A fitted model's guesses.

When SrBi2Se4 (strontium bismuth selenide) [R-3m, #166] is calculated with ML-r2SCAN+rVV10, the modulus of rigidity is 20.2 GPa.
We ran ML-r2SCAN on amorphous Ta55Sb30Mg15 oxynitride with 33% N (remark: a learned potential made the glass) and found that its energy of formation is -1.96 eV per atom.